Approximate values: calculated results with some random noise added.

Evaluating the hole barrier from the lower sheet into the upper for WTe2 on MoS2 (remark: this method failed a lab check: barrier for holes) with approximate r²SCAN+rVV10 with HSE06 band edges gives about -2.0 eV.
The entry for Ni migration by the interstitial mechanism in BeO (P63mc, wurtzite, charge 0) records the approximate hybrid DFT (HSE06) migration barrier (within the (0 0 1) plane) as about 0.16 eV.
In this work, the segregation energy (from the interior of Si0.75Ge0.25) for interstitial bromine at the interface of Si₀.₇₅Ge₀.₂₅ grown on (110)-oriented silicon (1.19×10¹⁴ per cm²) (remark: another sort of site lies lower; the alloy is an ordered stand-in) at the approximate DFT (r2SCAN) level is about 0.1 eV.
The entry for Te substituting for Ge or Si at the Si/Si₀.₇₅Ge₀.₂₅(001) interface (1.66×10¹⁴ per cm²) (remark: the alloy is an ordered stand-in) records the approximate hybrid DFT (HSE06) partition energy (inside Si less inside Si0.75Ge0.25) as about -0.09 eV.
The approximate hybrid DFT (HSE06) functional places the binding energy (positive if they attract) (between neutral defects) for a nearest-neighbor Re_Mo–Hᵢ pair in 2H-MoS₂ (remark: the donor level of Re_Mo is probably too deep) at about 0.5 eV.
In the approximate hybrid DFT (HSE06) description of As on Ge's site next to Bi on Ge's site in diamond-cubic Ge (Fd-3m), the metastable transition level below conduction band (+2/+1) is about 0.06 eV.
For reference, the approximate PBE0 transition level above valence band (+1/0) for a nearest-neighbor N_O–Si_Hf pair in tetragonal HfO₄Si (I4₁/amd) is about 3.12 eV.
We report the approximate DFT (r2SCAN) segregation energy (from the interior of InP) for Mn replacing Ga or In at the interface of In₀.₅Ga₀.₅As grown on InP(001) (1.43×10¹⁴ per cm²) as about -0.1 eV.
The entry for monolayer InSe stacked on monolayer PbBi₂Te₄ records the approximate r²SCAN+rVV10 with HSE06 band edges electron barrier from the lower sheet into the upper as 0.95 eV.
As for SnSe monolayer contacted by Ti(101̄0) (remark: the sheet didn't stay whole), the unrelaxed work of separation with approximate r²SCAN+rVV10 comes out at 2.6 J/m².
For migration of the Al_Ga–V_Ga pair in GaN (q=-3), the top of the highest hop in which the guest moves at the approximate DFT (r2SCAN) level of theory is about 1.71 eV.
The approximate hybrid DFT (HSE06) result for the binding energy (positive if they attract) (between neutral defects) of a nearest-neighbor Mg_Sc–V_O pair in bixbyite O₃Sc₂ is 3.8 eV.
At the approximate hybrid DFT (HSE06) level, the binding energy (positive if they attract) (between neutral defects) for a nearest-neighbor Fᵢ–Hᵢ pair in GaN (remark: F_i–H_i can rearrange into a lower defect; F_i can rearrange into a lower defect) is 4.08 eV.
